Values estimated by a neural network for real and hypothetical materials

crystal  space group  case  functional  remark  result
non-crystalline 49.3Al2O3–50.7SrO (mol%)  -  -  an ML model of a learned potential  -  mass density (ρ) 3.46 g/cm^3
CaAl2Se4  #66  at 300 K  ML-r²SCAN+rVV10  -  κ_lat without phonon-isotope scattering 2.33 W m-1 K-1
Si(001) covered by Zr3Fe  -  -  ML-r²SCAN with HSE06 band edges  this method failed a lab check  φ_Bn 0.26 eV
Fm-3m NbN(100) on P41212 TeO2(100)  -  -  ML-r²SCAN+rVV10 with HSE06 band edges  this method failed a lab check  φ_Bn 1.41 eV
Si0.71875Ge0.21875Sn0.0625/Si on Si(001)  -  -  ML-HSE06 + SOC  this method failed a lab check  valence band offset of Si0.71875Ge0.21875Sn0.0625 with respect to Si 0.47 eV
interface between Tc3Ni and amorphous HfO2  -  -  ML-r²SCAN  a learned potential made the glass  rigid work of separation 2.39 J/m²
Lu9CuNi2O15  #14  -  ML-r²SCAN  -  electron band mass 4.3 m_e
ThCoC2  #2  -  ML-r²SCAN  without LO-TO splitting  highest phonon wavenumber at q = 0 (without LO–TO splitting) 1331 cm^-1
P42/nmc ZrO2(100) on Immm LiC(011)  -  -  ML-r²SCAN+rVV10 with HSE06 band edges  -  valence band offset of ZrO2 with respect to LiC -0.30 eV
Ca0.5Pb0.5SnO3/KTaO3 on BiScO3(001)  -  -  an ML model of a dielectric-dependent hybrid + SOC  this method failed a lab check  valence band offset of Ca0.5Pb0.5SnO3 with respect to KTaO3 0.67 eV
CsMg2Se3  Cmcm  at 300 K  ML-r²SCAN+rVV10  -  κ_lat without phonon-isotope scattering 1.12 W m-1 K-1
dipotassium carbonate (K2CO3)  #14  -  ML-HSE06  -  ε_∞ 2.21
Sc3Pd2Zn3  #189  (11-20) surface  ML-r²SCAN  -  surface formation energy 1.36 J/m²
NbCrN on AlGaSb2(110)  -  -  ML-r²SCAN  -  specific interfacial energy 0.48 J/m²
Ru3IrB4  #187  -  ML-r²SCAN  -  B_0 331 GPa
amorphous SiO2/HfO2 stack with an oxide layer whose cations are 75% aluminum and 25% mercury  -  -  ML-r²SCAN  a learned potential made the glass; this method failed a lab check; the HfO2 is largely crystalline  ΔVt -0.336 V
AcLaMg6Al10Cu4  #12  -  ML-r²SCAN  -  estimated band gap 0.00 eV
NaBNpS3  Cmcm  -  ML-r²SCAN+rVV10  -  modulus of rigidity 18.4 GPa
KNb0.25Sb0.75O3/KNbO3 on CaZrO3(001)  -  -  an ML model of a dielectric-dependent hybrid + SOC  this method failed a lab check  valence band offset of KNb0.25Sb0.75O3 with respect to KNbO3 -0.41 eV
strontium thiogallate (SrGa2S4)  #70  Li on the Sr site  ML-DD-RSH-CAM  further charges may be stable  transition level ε(0/-1) measured from the VBM 0.85 eV
Nb3Cr2Sb6  #193  -  ML-r²SCAN  -  estimated band gap 0.00 eV
Sr2Ca3Ag5As5  #2  -  ML-r²SCAN, quasi-harmonic to first order  -  average linear CTE at 300 K (r2SCAN) 17.9 ×10⁻⁶ K⁻¹
Rb2Cu3NiF10  #2  -  ML-r²SCAN+U  -  estimated band gap 2.40 eV
single-layer GeSe on a PdBi2 electrode  -  -  ML-r²SCAN+rVV10 with HSE06 band edges  this method failed a lab check  φ_Bn 0.73 eV